Estimated by a model fitted to DFT

Calculations on Ti3AlC (100) grown on Ni3Se2 (10-11) with ML-estimated r2SCAN+rVV10 yield a work of separation of 3.15 J/m^2.
Calculations on Ta2AlC (0001) grown on PtIn2 (110) with ML-estimated r2SCAN+rVV10 yield a work of separation of 3.64 J/m^2.
With ML-estimated r2SCAN+rVV10, we obtain for Ti3AlC (100) grown on TbZn (110) a work of separation of 2.8 J/m^2.
Calculations on ZrS3 (001) grown on NaYS2 (10-14) with ML-estimated r2SCAN+rVV10 yield a work of separation of 0.34 J/m^2.
With ML-estimated r2SCAN+rVV10, we obtain for V2AlC (0001) grown on SrMg (100) a work of separation of 2.43 J/m^2.
Calculations on Ta2Si (112) grown on YNi2 (111) with ML-estimated r2SCAN+rVV10 yield a work of separation of 4.38 J/m^2.
Calculations on Th (100) grown on Ge (100) with ML-estimated r2SCAN+rVV10 (remark: this method failed a lab check: work of separation) yield a work of separation of 2.68 J/m^2.
With ML-estimated r2SCAN+rVV10, we obtain for Fm-3m Rh(100) on P4/nmm LaCuOS(101) (remark: this method failed a lab check: work of separation) a work of separation of 2.08 J/m^2.
With ML-estimated r2SCAN+rVV10, we obtain for Ti3AlC2 (0001) grown on TiGa3 (112) a work of separation of 3.77 J/m^2.
With ML-estimated r2SCAN+rVV10, we obtain for Y(0001) on SnO(001) (litharge structure) (remark: this method failed a lab check: a work of adhesion's change between two substrates) a work of separation of 1.08 J/m^2.
With ML-estimated r2SCAN+rVV10, we obtain for Nb5B6 (010) grown on Na2PtO2 (010) (remark: this method failed a lab check: work of separation) a work of separation of 2.66 J/m^2.
With ML-estimated r2SCAN+rVV10, we obtain for a CoAl (110)/ThO2 (110) stack (remark: this method failed a lab check: a work of adhesion's change between two substrates) a work of separation of 1.05 J/m^2.
Calculations on cubic LaAlO3 (100) grown on Ar (100) with ML-estimated r2SCAN+rVV10 yield a work of separation of 0.18 J/m^2.
With ML-estimated r2SCAN+rVV10, we obtain for Pnma Ir2Si(001) on Cmcm Ta3N5(001) (remark: this method failed a lab check: work of separation) a work of separation of 2.38 J/m^2.
With ML-estimated r2SCAN+rVV10, we obtain for PtSb (10-10) grown on SnS2 (0001) (remark: this method failed a lab check: work of separation) a work of separation of 0.27 J/m^2.
Calculations on Rh (111) grown on CaGeN2 (001) with ML-estimated r2SCAN+rVV10 (remark: this method failed a lab check: work of separation) yield a work of separation of 2.85 J/m^2.
With ML-estimated r2SCAN+rVV10, we obtain for Fm-3m Tl2PtCl6(110) on P42/mnm MnF2(100) a work of separation of 0.3 J/m^2.
With ML-estimated r2SCAN+rVV10, we obtain for Fm-3m LaSb(100) on Pnnm PtO2(010) (remark: this method failed a lab check: work of separation) a work of separation of 3.78 J/m^2.
Calculations on TaMoN (001) grown on c-BN (111)B with ML-estimated r2SCAN+rVV10 (remark: this method failed a lab check: work of separation) yield a work of separation of 1.46 J/m^2.
Calculations on P42/mnm RuO2(110) on P63/mmc Be(0001) with ML-estimated r2SCAN+rVV10 yield a work of separation of 3.42 J/m^2.
Calculations on ThN (100) grown on Nb5B6 (010) with ML-estimated r2SCAN+rVV10 yield a work of separation of 2.49 J/m^2.
With ML-estimated r2SCAN+rVV10, we obtain for IrP3 (100) grown on BaO (100) a work of separation of 1.14 J/m^2.
With ML-estimated r2SCAN+rVV10, we obtain for Pt5Se4 (001) grown on TaTe4 (100) a work of separation of 0.7 J/m^2.
Calculations on Sb (0001) grown on Ca2Si (100) with ML-estimated r2SCAN+rVV10 (remark: this method failed a lab check: work of separation) yield a work of separation of 0.68 J/m^2.